Estimated by a model fitted to DFT

Task: estimate the ML-predicted HSE06 hybrid DFT result for Mo on In's site next to a vacancy of O in bixbyite In2O3 (Ia-3).
Answer: binding energy (positive if they attract) (Fermi level at the conduction band's bottom) 0.37 eV